Within ML-HSE, hexagonal V2Be4O9 (P63/m, No. 176) is found to have an electronic part of the polarisability (α_el) of 16.4 Å³ per formula unit.
La2CoGeO6 (R-3) was studied in ML-PBEsol+U, where its electronic part of the polarisability (α_el) equals 16.6 Å³ per formula unit.
Within ML-HSE, monoclinic V4Ba4S11 (Pm, No. 6) is found to have an electronic part of the polarisability (α_el) of 72 Å³ per formula unit.
Within ML-r²SCAN and r²SCAN+rVV10, monoclinic IrPSe4 (C2/m, No. 12) is found to have an electronic part of the polarisability (α_el) of 24.9 Å³ per formula unit.
monoclinic Cu9Tl4O8 (C2/m, No. 12) was studied in ML-r²SCAN, where its electronic part of the polarisability (α_el) equals 49.8 Å³ per formula unit.
Ca2AlN2I (Pnma) was studied in ML-r²SCAN, where its electronic part of the polarisability (α_el) equals 15.1 Å³ per formula unit.
Ba2Ca2BiSbS (I4mm) was studied in ML-HSE, where its electronic part of the polarisability (α_el) equals 42.4 Å³ per formula unit.
orthorhombic LiO2 (Pnnm, No. 58) was studied in ML-r²SCAN and HSE06, where its electronic part of the polarisability (α_el) equals 2.49 Å³ per formula unit.